Learned estimates of DFT results for possibly hypothetical materials:

SrGd2F8 in C2/m was studied in ML-r2SCAN and HSE06, where its index of refraction equals 1.55.
triclinic BaHg2O12SrTi4 in P-1, No. 2 was studied in ML-HSE06 hybrid DFT, where its index of refraction equals 2.2.
rhombohedral BiO6SZn2 in R3, No. 146 was studied in ML-r2SCAN+U and HSE06, where its index of refraction equals 2.1.
BaPbMgF6 in Aea2 was studied in ML-HSE06 hybrid DFT, where its index of refraction equals 1.58.
trigonal CaO5Zn4 in P3m1, No. 156 was studied in ML-HSE06 hybrid DFT, where its index of refraction equals 1.9.
Within ML-r2SCAN and HSE06, monoclinic HoO6Ra2Ru in P21/c, No. 14 is found to have an index of refraction of 2.2.
Within ML-HSE06 hybrid DFT, Si2Sn2Bi2PbO12 in P63/mcm is found to have an index of refraction of 2.0.
triclinic Al6O3Se2Te4 in P1, No. 1 was studied in ML-r2SCAN and r2SCAN+rVV10, where its index of refraction equals 2.3.
Within ML-r2SCAN meta-GGA, rhombohedral F6IrMg in R-3, No. 148 is found to have an index of refraction of 1.64.
Within ML-HSE06, of the electrons alone, at long wavelengths, monoclinic O10Rb3Ru2Sm2 in Cc, No. 9 is found to have an index of refraction of 2.2.
Within ML-HSE06 hybrid DFT, SnNb2O6F2 in P-3m1 is found to have an index of refraction of 1.9.
Within ML-HSE06 hybrid DFT, NaSbF6 in Fm-3m is found to have an index of refraction of 1.36.
orthorhombic CuRb3Si4 in Pmmn, No. 59 was studied in ML-r2SCAN meta-GGA, where its index of refraction equals 2.6.
tetragonal NbO4Rh in I41md, No. 109 was studied in ML-HSE06 hybrid DFT, where its index of refraction equals 2.6.
orthorhombic F12O2Rb2ZnZr3 in Imm2, No. 44 was studied in ML-PBEsol+U, of the electrons alone, at long wavelengths, where its index of refraction equals 1.60.
Within ML-HSE06 hybrid DFT, Bi4TeS5 in Pmna is found to have an index of refraction of 3.8.